Surrogate-model predictions

| formula | symmetry | system | theory | remark | result |
|---|---|---|---|---|---|
| gallium nitride (GaN) | - | C_N-K_i associate | ML-HSE | shallow levels aren't counted | donor ionization energy (+/0) 2.82 eV |
| monoclinic HfO2 | P21/c | As on O's site next to a vacancy of O | estimated HSE | shallow levels aren't counted | (3+/+) CTL below the CBM 3.72 eV |
| 4H-SiC | P63mc | Mg on C's site next to S on C's site | ML-estimated HSE | shallow levels aren't counted | (3+/2+) CTL below the CBM 2.95 eV |